Rough figures, taken from calculations and perturbed at random

We ran approximate HSE06 on Si on Hf's site next to Ta on Hf's site in polar orthorhombic HfO2 (remark: some electrons of Si_Hf–Ta_Hf(-6) may be the host's own; Si_Hf–Ta_Hf(-6) may not be converged; the host may rearrange around Si_Hf–Ta_Hf(-6); some electrons of Ta_Hf(-4) may be the host's own) and found that its binding energy (positive if they attract) (Si_Hf(-2) + Ta_Hf(-4) → Si_Hf–Ta_Hf(-6)) is -0.85 eV.